ML-r2SCAN predicts that hexagonal Ti7B3 (P63mc) has a G-modulus of 81 GPa.